Surrogate-model predictions

| crystal | space group | case | theory | result |
|---|---|---|---|---|
| c-BN | - | complex of a Ni-on-B substitution and a Si-on-B substitution (Ni_B–Si_B) | ML-predicted HSE06 | E_bind (Fermi level at the conduction band minimum, isolated defects minus complex) 2.15 eV |
| hexagonal GeO₂ | - | complex of a Ga-on-Ge substitution and a Li-on-Ge substitution (Ga_Ge–Li_Ge) | estimated HSE06 | E_bind ((Ga_Ge–Li_Ge) (q = -4) formed from Ga_Ge (q = -1) + Li_Ge (q = -3), isolated defects minus complex) -2.02 eV |
| wurtzite ZnO | P63mc | Si on O's site next to Ta on Zn's site | ML-estimated HSE06 | E_bind ((Si_O–Ta_Zn) (q = +2) formed from Si_O (q = 0) + Ta_Zn (q = +2), isolated defects minus complex) 0.6 eV |
| hexagonal La₂O₃ | - | complex of an Ag-on-La substitution and Be at an interstitial site (Ag_La–Beᵢ) | estimated HSE06 | E_bind ((Ag_La–Beᵢ) (q = -2) formed from Ag_La (q = -2) + Beᵢ (q = 0), isolated defects minus complex) 0.59 eV |
| monoclinic HfO2 | P21/c | Fe on Hf's site next to a vacancy of O | surrogate HSE06 | E_bind ((Fe_Hf–V_O) (q = -1) formed from Fe_Hf (q = -2) + V_O (q = +1), isolated defects minus complex) 1.23 eV |
| alpha-Al₂O₃ | - | complex of a Be-on-Al substitution and a Zn-on-Al substitution (Be_Al–Zn_Al) | surrogate HSE06 | E_bind ((Be_Al–Zn_Al) (q = -1) formed from Be_Al (q = 0) + Zn_Al (q = -1), isolated defects minus complex) 0.27 eV |
| alpha-quartz SiO₂ | P3₂21, #154 | complex of C at an interstitial site and C at an interstitial site (Cᵢ–Cᵢ) | ML-predicted HSE06 | E_bind ((Cᵢ–Cᵢ) (q = -1) formed from Cᵢ (q = -1) + Cᵢ (q = 0), isolated defects minus complex) 3.51 eV |
| 2H-MoS₂ | - | complex of an O-on-S substitution and Co at an interstitial site (O_S–Coᵢ) | estimated HSE06 | E_bind ((O_S–Coᵢ) (q = +1) formed from O_S (q = 0) + Coᵢ (q = +1), isolated defects minus complex) 0.11 eV |